# Learned estimates of DFT results for known or invented materials

Within an ML model of the study of adsorption in HSE06 (starting from r²SCAN's structures), the (01-11) surface of Zr12SnC6N5 in P-3m1 is found to have a DFT-HSE06 adsorption energy of atomic hydrogen of -0.66 eV.